Machine-learning estimates, not calculations

{"compound": "L21 Co2FeSi(100)/L21 Co2FeAl(100) stack", "method": "ML-r2SCAN+rVV10", "work of separation W_sep [J/m²]": 6.37}